Surrogate-model predictions

estimated HSE06 run on 4H-SiC (P63mc), complex of Sb occupying one Si site and the Fe_Si substitutional defect at nearest-neighbour separation (remark: shallow levels aren't counted) finished: position of the 0/-1 level above the VBM = 2.68 eV
ML-predicted HSE06 run on monoclinic HfO2 (P21/c), Cu_Hf substitution next to substitutional scandium on the hafnium sublattice finished: pair binding energy at total charge -4 = -0.44 eV